Properties predicted by machine learning for known or invented materials.

Task: estimate the ML-DFT-r2SCAN result for AlRhCoMn [F-43m].
Answer: heat of formation -0.6 eV per atom